At the ML-DFT (r2SCAN) level, W2Se2SO (I-4m2) shows an electronic permittivity by r2SCAN of 11. At the ML-DFT (r2SCAN) level, monoclinic Ta₂Al₄PPd₁₂Ru (Cm) shows a formation energy of -0.6 eV/atom.